Q: What does ML-r2SCAN+U give for Al2FePtO6 in Fm-3m?
A: The modulus of elasticity in shear is 102 GPa.

Task: estimate the ML-DFT-r2SCAN result for orthorhombic Ta₄GeB₅ in Cmcm, No. 63.
Answer: modulus of elasticity in shear 186 GPa

Task: estimate the ML-r2SCAN+rVV10 result for KRbNaY2InSe6 in P-3m1.
Answer: modulus of elasticity in shear 24.2 GPa

Q: What does ML-DFT-r2SCAN give for orthorhombic Y₃PdZn₃ in Imm2, No. 44?
A: The modulus of elasticity in shear is 22.5 GPa.

Q: What does ML-DFT-r2SCAN give for orthorhombic Fe₂Ca₂Si in Cmcm, No. 63?
A: The modulus of elasticity in shear is 28.4 GPa.

Q: What does ML-r2SCAN+rVV10 give for BaPdBi2 in Cmmm?
A: The modulus of elasticity in shear is 19.9 GPa.

Task: estimate the ML-DFT-r2SCAN result for hexagonal NdPdSr in P6₃/mmc, No. 194.
Answer: modulus of elasticity in shear 11.5 GPa

Task: estimate the ML-DFT-r2SCAN result for trigonal ZrTi₃C₂S₂ in P3m1, No. 156.
Answer: modulus of elasticity in shear 136 GPa